Estimates, from a fitted model

For each compound: ML-estimated Debye temperature [kelvin]; ML-estimated incompressibility [gigapascals]
Zr-Hf compound ZrHf₂ (No. 194), 240, 100
Sr-Al-Sn compound SrAlSn, 225, 41
ytterbium iron germanide YbFe₂Ge, 301, 110
PdGe4, 306, 100
CaMo2Sn1.96Al0.04C, 296, 110
zirconium platinum magnesium silicide ZrPt₀.₆Mg₀.₄Si, 380, 150
Zn2GaCuSe4, 272, 66
Sr₂YIrO₄.₈S₁.₂, 348, 110
Ba₂Zn₂Fe₂SeF₂ (No. 139), 248, 57
Hg3As2, 130, 43
As₂Rh₃S₂, 315, 130
barium nickel boride BaNiB (No. 198), 234, 51
Ce₁₁Si₉Pd₄, 250, 73
copper mercury lead selenide CuHg₂PbSe₄, 156, 48
titanium chromium cobalt arsenide TiCr₀.₁₅Co₀.₈₅As (No. 216), 413, 150
LiAs₃Zn₄O₁₂, 405, 80
lanthanum rhodium germanide LaRhGe, 231, 100
Y-Tc compound YTc, 243, 100
CoPd2, 333, 180
Mn4P3, 465, 110
Mn-Bi compound Mn₄Bi₃, 165, 38
Rb2Pd3S4, 165, 24
ZnCu2GeS2Se2, 294, 74
BaP₃Pd, 297, 68
Al-Pd-Rh compound AlPd₂Rh, 328, 190
Al-Zn compound Al₀.₉Zn₀.₁, 421, 76
Eu-Al-Ni compound EuAl₄Ni₂, 406, 90
Cd4P4.9N2.1As6, 242, 56
S₂GdI, 190, 34
Hf-Cu compound HfCu, 253, 120
Cu-Sn-Re compound CuSn₂Re (No. 164), 249, 110
Fe-Ga compound Fe₀.₉₅Ga₀.₀₅, 450, 160